Machine-learning estimates, not calculations

Crystal	Symmetry	System	Theory	Remark	Result
alpha-aluminum oxide	-	gallium-strontium pair (Ga_Al–Sr_Al)	ML-DFT-HSE06	shallow levels aren't counted	(0/−) level relative to the valence band maximum 1.22 eV
3C-silicon carbide	F-43m	hafnium-lithium pair (Hf_C–Li_i)	ML-estimated DFT-HSE06	-	pairing energy (isolated defects minus complex) for Hf_C⁰ + Li_i⁺ -> (Hf_C-Li_i)⁺ 0.58 eV
bixbyite yttria	-	migration of the Sr_Y–Vac_Y pair, q=-4	ML-estimated DFT-HSE06	-	migration barrier 2.65 eV
fluorite calcium fluoride	-	carbon-potassium pair (C_F–K_i)	ML-estimated DFT-HSE06	-	pairing energy (isolated defects minus complex) for neutral defects 5.19 eV
monoclinic gallium(III) oxide	-	boron-chlorine pair (B_Ga–Cl_O)	ML-predicted DFT-HSE06	-	pairing energy (isolated defects minus complex) for B_Ga⁰ + Cl_O⁺ -> (B_Ga-Cl_O)⁺ 0.84 eV
2H-MoS2	P63/mmc	La on Mo's site next to Sn on Mo's site	ML-DFT-HSE06	-	pairing energy (isolated defects minus complex) for La_Mo⁻ + Sn_Mo⁻ -> (La_Mo-Sn_Mo)²⁻ 0 eV
low quartz (silica)	-	germanium-lithium pair (Ge_Si–Li_i)	estimated DFT-HSE06	-	pairing energy (isolated defects minus complex) for Fermi level at the valence band maximum 0.02 eV
zinc-blende boron arsenide	-	interstitial carbon (C_i) diffusion, q=+2	surrogate DFT-HSE06	-	migration barrier 1.29 eV
monoclinic HfO2	P21/c	As on O's site next to Ti on Hf's site	ML-estimated DFT-HSE06	shallow levels aren't counted	(5+/3+) level relative to the valence band maximum 1.63 eV
monoclinic HZO	Pc	manganese-zinc pair (Mn_Hf–Zn_Hf), an ordered alloy	ML-estimated DFT-HSE06	-	pairing energy (isolated defects minus complex) for Mn_Hf⁺ + Zn_Hf⁺ -> (Mn_Hf-Zn_Hf)²⁺ 0.5 eV
β-silicon nitride	P63/m	zirconium-manganese pair (Zr_Si–Mn_i)	ML-predicted DFT-HSE06	-	pairing energy (isolated defects minus complex) for neutral defects 0.7 eV
rutile titanium dioxide	P42/mnm	silver-aluminum pair (Ag_Ti–Al_Ti)	ML-estimated DFT-HSE06	-	pairing energy (isolated defects minus complex) for Ag_Ti⁰ + Al_Ti⁻ -> (Ag_Ti-Al_Ti)⁻ 0.4 eV